## Ga2CoPt2Rh5 (space group P4/mmm)
ML-DFT (r2SCAN) results
interband ε2 (1.5 eV): 38.1

## cubic CuHf2PtZr6 (space group I-43m)
ML-DFT (r2SCAN) results
interband ε2 (1.5 eV): 32.5

## monoclinic Ag6YZr (space group Cm)
ML-DFT (r2SCAN) results
interband ε2 (1.5 eV): 19.9

## Ta5Ga13 (space group Cmmm)
ML-DFT (r2SCAN) results
interband ε2 (1.5 eV): 20.7

## trigonal InMg6Ni3Y14 (space group P3)
ML-DFT (r2SCAN) results
interband ε2 (1.5 eV): 20.3

## Y8Mg4Pt7Rh (space group Immm)
ML-DFT (r2SCAN) results
interband ε2 (1.5 eV): 22.0

## trigonal CuGa6Ni2 (space group P31m)
ML-DFT (r2SCAN) results
interband ε2 (1.5 eV): 22.0

## tetragonal AlGeRe (space group P4/nmm)
ML-DFT (r2SCAN) results
interband ε2 (1.5 eV): 6.4